Neural-network predictions for known or invented materials (not simulated directly):

1. Ba2SrSi6O12N2 (P-3): ML-r2SCAN energy of formation -2.9 eV per atom